{"formula": "Cl₆Cs₂LiNi", "sg": "P3̄m1", "xc": "ML-r2SCAN+U+rVV10", "transport spin polarisation [%]": 100}